To the reader: each result here is what a machine-learned model estimates the named functional would give, not a calculation or measurement. Some random noise has been added.

In the case of the nearest-neighbour pair of Ba substituting for Ge and interstitial B in SiGe (F-43m), the complex binding energy (sum of the two neutral formation energies minus that of the neutral pair) from ML-estimated HSE06 is 3.3 eV.
The ML-estimated HSE06 result for the total binding energy (fully separated minus clustered, neutral charge states throughout) of the vacancy-centred CS3V cluster in silicon is 9.39 eV.
The value we adopt for the ML-estimated HSE06 binding energy (separated minus paired, all defects neutral) of a single C interstitial paired with a single Si atom replacing Ge at nearest-neighbour distance in germanium is 0.9 eV.
The value we adopt for the ML-estimated HSE06 defect-pair binding energy of substitutional Li on the Si site immediately neighbouring the Li_i defect in SiGe (remark: all defects neutral) is 1.7 eV.
The value we adopt for the ML-estimated HSE06 binding energy (energy released when two neutral defects form a neutral pair) of the nearest-neighbour pair of Zr at a site normally held by Si and Hf on a host lattice site in Si (Fd-3m) is 2.0 eV.
For the C-on-Si substitution directly beside the Cu_Ge substitutional defect in SiGe (F-43m) (remark: all defects neutral), we find the ML-estimated HSE06 defect-defect binding energy to be 0.43 eV.
